Rough figures, taken from calculations and perturbed at random

Within approximate hybrid DFT (HSE06), the As–N complex (AsGa–NAs) in GaAs is found to have an E$_{bind}$ (positive if bound) for neutral defects of 0.58 eV.